Machine-learning estimates for known or invented materials

At the ML-HSE06 level, LiYSeS [R3m] shows a predicted least direct gap of 3.71 eV.
At the ML-HSE06 level, Fr2K6RbNa9At12Br6 [C2/m] shows a predicted least direct gap of 3.61 eV.
At the ML-HSE06 level, AcP3H5NO10 [C2/c] shows a predicted least direct gap of 7.52 eV.
According to ML-r²SCAN, LiNiPO4 (lithium nickel phosphate) [C2] has a predicted least direct gap of 2.70 eV.
At the ML-HSE06 level, KLa3GeTe3 [I4132] shows a predicted least direct gap of 0.52 eV.
At the ML-HSE06 level, NaNb2PS10 [C2/c] shows a predicted least direct gap of 2.57 eV.
According to ML-HSE06, Ca3O2(AsO4) [Cmc21] has a predicted least direct gap of 2.40 eV.
At the ML-r²SCAN+rVV10 level, Ba12H17C4ClO6 [P-1] shows a predicted least direct gap of 2.81 eV.
At the ML-HSE06 level, KNi4(PO4)3 [Pnnm] shows a predicted least direct gap of 4.88 eV.
At the ML-r²SCAN level, CuAuY2S4 [P-3m1] shows a predicted least direct gap of 2.22 eV.
According to ML-r²SCAN+rVV10, Ca3SiPN5 [P21] has a predicted least direct gap of 3.30 eV.
According to ML-r²SCAN+U, BaSiO4 [P4122] has a predicted least direct gap of 4.37 eV.
According to ML-r²SCAN, La2IrO5 [I4/m] has a predicted least direct gap of 0.57 eV.
According to ML-HSE06, Al3Si4Sb3 [Pca21] has a predicted least direct gap of 1.11 eV.
At the ML-HSE06 level, Cd3O5 [C2/c] shows a predicted least direct gap of 2.67 eV.
At the ML-HSE06 level, As2H30C27O8 [P2/c] shows a predicted least direct gap of 4.16 eV.
According to ML-r²SCAN+rVV10, PaAgIn2Te4 [I-4] has a predicted least direct gap of 0.81 eV.
According to ML-r²SCAN+rVV10, KNaAl2Te2S2 [P-1] has a predicted least direct gap of 3.09 eV.
According to ML-HSE06, BaZrS3 (barium zirconium sulfide) [Pnma] has a predicted least direct gap of 1.72 eV.
According to ML-HSE06, Rb2(ClO4)Cl [P4/nmm] has a predicted least direct gap of 4.73 eV.
At the ML-r²SCAN+rVV10 level, N11H12F2O4 [C2] shows a predicted least direct gap of 2.90 eV.
According to ML-HSE06, Rb2Ti2MnIn6I20 [Pm] has a predicted least direct gap of 1.42 eV.
At the ML-r²SCAN+U level, RbCrNpCl6 [P-1] shows a predicted least direct gap of 1.58 eV.
According to ML-r²SCAN+rVV10, Ba3Sr3Pd2N8 [Pc] has a predicted least direct gap of 0.55 eV.